Estimated by a model fitted to DFT

Within surrogate r²SCAN+rVV10, P4/nmm PrOI(001) on Pbam PbZrO3(001) is found to have a work of separation of 0.37 J/m².